## Na5Tb4Ge4O16Cl (I-4)
ML-r2SCAN meta-GGA results
high-frequency dielectric constant: 3.19

## Au3SbO4 (C2)
ML-r2SCAN and r2SCAN+rVV10 results
high-frequency dielectric constant: 7.15

## Sr2Mn6O13 (C2/m)
ML-r2SCAN+U and HSE06 results
high-frequency dielectric constant: 4.92

## BeAl10Zn6GeRh2O27 (P-1)
ML-HSE06 hybrid DFT results
high-frequency dielectric constant: 3.46

## CsCN3O6 (P21/c)
ML-PBEsol+U results
high-frequency dielectric constant: 2.49

## Cu2O(O2) (P2/c)
ML-r2SCAN+U and HSE06 results
high-frequency dielectric constant: 10.9

## PtGeS4 (C2/m)
ML-r2SCAN and r2SCAN+rVV10 results
high-frequency dielectric constant: 9.6

## BaPbTi2O6 (Amm2)
ML-r2SCAN meta-GGA results
high-frequency dielectric constant: 5.46

## WO2(BrO3)2 (P21/c)
ML-HSE06 hybrid DFT results
high-frequency dielectric constant: 3.48

## KNdTi2WO8 (P-1)
ML-r2SCAN meta-GGA results
high-frequency dielectric constant: 6.57

## Rb2KCo(CN)6 (C2221)
ML-r2SCAN meta-GGA results
high-frequency dielectric constant: 2.34

## Sr4CuO5 (Cmcm)
ML-r2SCAN+U and HSE06 results
high-frequency dielectric constant: 3.74

## AgAlTeSe (Pmm2)
ML-r2SCAN meta-GGA results
high-frequency dielectric constant: 7.02

## diarsenic pentoxide (As2O5) (Cc)
ML-r2SCAN meta-GGA results
r2SCAN-calculated ε_inf: 3.38

## SrAg2GeF8 (P2/m)
ML-r2SCAN meta-GGA results
high-frequency dielectric constant: 2.44

## RbScH30C22N8 (P21/c)
ML-r2SCAN and r2SCAN+rVV10 results
high-frequency dielectric constant: 2.61